# Estimates from a network trained on simulations (not calculations)

NaTa$_x$Sb$_{1-x}$O$_3$ (x = 0.25)–NaSbO$_3$ heterointerface on SrTiO$_3$(001) / an ML model of a dielectric-dependent hybrid + SOC (remark: this method failed a lab check) / VBO (NaTa$_{0.25}$Sb$_{0.75}$O$_3$ relative to NaSbO$_3$) 0.08 eV
InVO$_4$ (P2/c, monoclinic), H$_{\mathrm{i}}$ / ML-HSE06 (remark: further charges may be stable) / transition level ε(+/0) measured from the VBM 2.16 eV
Ti (P6$_3$/mmc, hexagonal), Sr in dilute solid solution / ML-r2SCAN / solution energy E$_{sol}$ (elemental solute reference) 3.34 eV
PdInPt (F-43m) / ML-r2SCAN / incompressibility 158 GPa
CaCoNi$_2$Ge$_3$ (Pmmn, orthorhombic) / ML-r2SCAN / shear elastic modulus 56 GPa
Li$_4$MgCr$_2$F$_{11}$ (F$\bar{4}$3m, cubic) / ML-r²SCAN+U / m$_h$* 19.7 mₑ
amorphous Si59Al27Hf14 oxide / ML-r2SCAN (remark: a learned potential made the glass) / static dielectric constant 5.96
interface between TiIr$_3$ and H-terminated diamond(111) / ML-r²SCAN with HSE06 band edges (remark: this method failed a lab check) / n-type barrier height 4.67 eV